## Ca2NiSeO6 [P2_1/c, No. 14]
ML-HSE results
estimated energy gap including spin-orbit interaction: 3.51 eV

## CuAlCl4 [P-42c]
ML-r²SCAN results
largest frequency gap in the phonon band structure: 137 cm^-1

## Y2Rh5InAl2 [P4/mbm, No. 127]
ML-r²SCAN results
luminous transmittance of a 10 nm thick film: 28.5 %

## Fm-3m LiCl(100) on P21/m Bi2In4S9(001)
ML-r2SCAN+rVV10 with HSE06 band edges results
CBO (film relative to the substrate): 3.92 eV

## C10H4Br2Mo4S4 [P21/c]
ML-r2SCAN+rVV10 results
hole density-of-states effective mass: 5.9 mₑ

## Nb2CoNi [P-1, No. 2]
ML-r²SCAN results
interband part of Im ε(ω) at a photon energy of 1 eV: 54.2

## Ag2In2Te3Se [C2, No. 5]
ML-r2SCAN with spin–orbit coupling results
band gap E_g including spin-orbit coupling (r2SCAN): 0.37 eV

## SrYbZrAg2F11 [P-1, No. 2]
ML-r²SCAN results
estimated energy gap including spin-orbit interaction: 0.56 eV